Rough figures, taken from calculations and perturbed at random.

The pair binding energy for La_Zr¹⁻ + Mg_Zr²⁻ ⇌ (La_Zr–Mg_Zr)³⁻ (energy cost of separating the pair) that approximate PBE0 assigns to La_Zr-Mg_Zr in monoclinic zirconium oxide is about -0.13 eV.
Within the approximate HSE06 hybrid DFT approximation, the pair binding energy for Fe_Ga⁰ + Ge_Ga¹⁺ ⇌ (Fe_Ga–Ge_Ga)¹⁺ (energy cost of separating the pair) for Fe_Ga-Ge_Ga in gallium(III) nitride takes the value -0.3 eV.
Estimated pair binding energy for EF at midgap (energy cost of separating the pair) for Si_Y-V_O in cubic yttrium(III) oxide (approximate HSE06 hybrid DFT): about 0.31 eV.
In the case of La_Hf-Si_Hf in monoclinic ordered Hf₀.₅Zr₀.₅O₂ (Pc, no. 7, an ordered alloy) (remark: the host may rearrange around La_Hf–Si_Hf(+2); the host may rearrange around La_Hf(+1)), the pair binding energy for La_Hf¹⁺ + Si_Hf¹⁺ ⇌ (La_Hf–Si_Hf)²⁺ (energy cost of separating the pair) from approximate HSE06 hybrid DFT is about 0.8 eV.
Within the approximate HSE06 hybrid DFT approximation, the pair binding energy for Ge_C⁰ + P_C¹⁺ ⇌ (Ge_C–P_C)¹⁺ (energy cost of separating the pair) for Ge_C-P_C in diamond (carbon) takes the value about -1.96 eV.
In the approximate HSE06 hybrid DFT description of V_Ca-Fᵢ in fluorite calcium difluoride (remark: the host may rearrange around v_Ca–F_i(+2); the host may rearrange around v_Ca(+1); a lower state of v_Ca(+1) may be missing; the host may rearrange around F_i(+1)), the pair binding energy for Fermi level at the host's own trapped hole's level (energy cost of separating the pair) is 0.5 eV.
The approximate PBE0 functional places the pair binding energy for N_O⁴⁺ + V_Sc⁰ ⇌ (N_O–V_Sc)⁴⁺ (energy cost of separating the pair) for N on O's site next to a vacancy of Sc in cubic Sc2O3 (Ia-3) at 5.29 eV.
Checked the approximate HSE06 hybrid DFT pair binding energy for EF at the VBM (energy cost of separating the pair) for Al_Si-Cl_C in 4H-carborundum and got about 1.76 eV.
Method: approximate HSE06 hybrid DFT; property: pair binding energy for C_O²⁻ + Ti_Hf⁰ ⇌ (C_O–Ti_Hf)²⁻ (energy cost of separating the pair); structure: C on O's site next to Ti on Hf's site in HfO2 (Pca21); value: about 1.11 eV.
According to approximate HSE06 hybrid DFT, the pair binding energy for EF at midgap (energy cost of separating the pair) for Ga_Ge-Sn_Ge in germanium equals 0.18 eV.
The predicted pair binding energy for N_As⁰ + O_As¹⁻ ⇌ (N_As–O_As)¹⁻ (energy cost of separating the pair) for N_As-O_As in gallium(III) arsenide (remark: the host may rearrange around N_As–O_As(-1); the host may rearrange around O_As(-1)), using approximate HSE06 hybrid DFT, is about 0.43 eV.
Here the pair binding energy for EF at the VBM (energy cost of separating the pair) for Al on Si's site next to a vacancy of N in β-Si3N4 (P63/m) is given by approximate HSE06 hybrid DFT as about 1.72 eV.
For the pair binding energy for C_O²⁻ + Si_Hf⁰ ⇌ (C_O–Si_Hf)²⁻ (energy cost of separating the pair) of C_O-Si_Hf in monoclinic ordered Hf₀.₅Zr₀.₅O₂ (Pc, no. 7, an ordered alloy), approximate HSE06 hybrid DFT yields about 0.7 eV.
What does approximate HSE06 hybrid DFT give for the pair binding energy for O_C²⁺ + Fᵢ¹⁻ ⇌ (O_C–Fᵢ)¹⁺ (energy cost of separating the pair) of O_C-Fᵢ in 4H-carborundum? about 2.8 eV.
